Estimated by a model fitted to DFT

{"compound": "LaZn(110) on a SnO₂(100) substrate", "method": "ML-r²SCAN+rVV10", "remark": "this method failed a lab check: work of separation", "work of separation [J/m²]": 3.37}
{"compound": "Sn(110) on a SrSi₆N₈(110) substrate", "method": "ML-r²SCAN+rVV10", "remark": "this method failed a lab check: work of separation", "work of separation [J/m²]": 1.6}
{"compound": "LaNi₂(111) on a ZrRu(111) substrate", "method": "ML-r²SCAN+rVV10", "work of separation [J/m²]": 3.22}
{"compound": "CoB(001) on a WP₂(021) substrate", "method": "ML-r²SCAN+rVV10", "work of separation [J/m²]": 2.82}
{"compound": "TiGe₂(010) on an AlSb(111)A substrate", "method": "ML-r²SCAN+rVV10", "remark": "this method failed a lab check: work of separation", "work of separation [J/m²]": 1.29}
{"compound": "R-3m Sb(0001) on I4/mcm Ir3Si(001)", "method": "ML-r²SCAN+rVV10", "work of separation [J/m²]": 2.5}
{"compound": "MnSb(101̄1) on an Al(100) substrate", "method": "ML-r²SCAN+rVV10", "work of separation [J/m²]": 1.94}
{"compound": "Cmcm ScGe2(021) on R-3m PtCoO2(0001)", "method": "ML-r²SCAN+rVV10", "work of separation [J/m²]": 5.01}
{"compound": "ZrTe(112̄0) on a LaTe(100) substrate", "method": "ML-r²SCAN+rVV10", "work of separation [J/m²]": 0.98}
{"compound": "Pnma HfSi(001) on Fm-3m CoSi2(110)", "method": "ML-r²SCAN+rVV10", "work of separation [J/m²]": 2.84}
{"compound": "Pnma SrGd2O4(001) on P-3m1 Ba3MgNb2O9(11-20)", "method": "ML-r²SCAN+rVV10", "work of separation [J/m²]": 1.96}
{"compound": "AuSn(101̄1) on a Rh₂S₃(100) substrate", "method": "ML-r²SCAN+rVV10", "remark": "this method failed a lab check: work of separation", "work of separation [J/m²]": 1.43}
{"compound": "TiSi(210) on a ScTaO₄(010) substrate", "method": "ML-r²SCAN+rVV10", "remark": "this method failed a lab check: work of separation", "work of separation [J/m²]": 1.23}
{"compound": "P4/mmm FePt(001) on Pm-3m Sc3InN(100)", "method": "ML-r²SCAN+rVV10", "work of separation [J/m²]": 3.5}
{"compound": "KZnF₃(110) on a MgSe(100) substrate", "method": "ML-r²SCAN+rVV10", "work of separation [J/m²]": 0.74}
{"compound": "V(110) on a monoclinic MoO₂(100) substrate", "method": "ML-r²SCAN+rVV10", "work of separation [J/m²]": 4.05}